non-crystalline Se$_{57}$Si$_{26}$Sn$_{17}$ by ML-r2SCAN+rVV10 (remark: a learned potential made the glass) → Young's modulus 19.2 GPa
amorphous Cu43Al33Y24 oxynitride with 24% N by ML-r2SCAN+rVV10 (remark: a learned potential made the glass) → Young's modulus 109 GPa
non-crystalline In$_{0.47}$Hf$_{0.32}$Al$_{0.15}$Ga$_{0.06}$O$_{1.66}$ by ML-r2SCAN+rVV10 (remark: a learned potential made the glass) → Young's modulus 122 GPa
non-crystalline B$_{21}$N$_{79}$ (2.933 g/cm3) by ML-r2SCAN+rVV10 (remark: a learned potential made the glass) → Young's modulus 484 GPa
a-B$_{14}$Cu$_{10}$Ta$_{76}$ by ML-DFT-r2SCAN (remark: a learned potential made the glass; the modulus is about 15% above a fully relaxed glass's) → Young's modulus 164 GPa
non-crystalline Hf$_{0.73}$Nb$_{0.17}$Bi$_{0.1}$O$_{2.035}$ by ML-r2SCAN+rVV10 (remark: a learned potential made the glass) → Young's modulus 126 GPa
non-crystalline Ge$_{51}$Se$_{21}$Si$_{22}$Te$_{6}$ by ML-r2SCAN+rVV10 (remark: a learned potential made the glass) → Young's modulus 60 GPa
a-Al$_{5}$Fe$_{81}$Mg$_{14}$ by ML-DFT-r2SCAN (remark: a learned potential made the glass; the modulus is about 15% above a fully relaxed glass's) → Young's modulus 117 GPa